Crystal & Space group & System & Theory & Remark & Trap level E$_t$ − E$_v$ (0/+) [eV] \\
\hline
DyAl$_2$O$_4$I & P4/mmm & I$_\text{O}$ & ML-r2SCAN with HSE06 band edges & further charges may be stable; 4f levels left out & 3.14 \\
GaAl3N4 & Pm & Si on Al's site & ML-r2SCAN with HSE06 band edges & further charges may be stable & 4.88 \\
In$_2$AlSb$_3$ & I-4m2 & Sn$_\text{In}$ & ML-HSE & further charges may be stable & 0.95 \\
AsSb$_3$Te$_6$ & Cm & Te$_\text{Sb}$ & ML-HSE & further charges may be stable & 0.44 \\
Ca3Al2As4 & C2/c & Si on Al's site & ML-r2SCAN with HSE06 band edges & further charges may be stable & 1.40 \\
K2NiSb2 & Cmcm & Ni vacancy & ML-r2SCAN+rVV10 with HSE06 band edges & further charges may be stable & 0.38 \\
Ba$_4$GeTi$_2$O$_{10}$ & I23 & Ge$_\text{Ba}$ & ML-DD-RSH-CAM & further charges may be stable & 3.01 \\
GeSi2O6 & C2/c & Sb on Ge's site & ML-HSE & further charges may be stable & 3.48 \\
RbKS & Pnma & Ba on K's site & ML-r2SCAN+rVV10 with HSE06 band edges & further charges may be stable & 3.34 \\
Mg$_6$Se$_7$ & P-3m1 & H$_\text{Se}$ & ML-HSE & further charges may be stable & 1.60 \\
BaBi$_6$V$_4$O$_{20}$ & Amm2 & Vac$_\text{O}$ & ML-r2SCAN with HSE06 band edges & further charges may be stable & 3.55 \\
Ca$_2$MgSe$_3$ & Pnma & N$_\text{Se}$ & ML-HSE & further charges may be stable & 0.51 \\
BaPb$_8$V$_6$O$_{24}$ & P-3m1 & N$_\text{O}$ & ML-HSE & further charges may be stable & 0.93 \\
ScN & P6$_3$/mmc & N$_\text{Sc}$ & ML-r2SCAN+rVV10 with HSE06 band edges & further charges may be stable & 0.72 \\
ScGa$_7$N$_8$ & Cm & Cu$_\text{Sc}$ & ML-HSE & further charges may be stable & 0.14 \\
Mn2FeO3 & I-4m2 & interstitial O & ML-HSE & further charges may be stable & 0.33 \\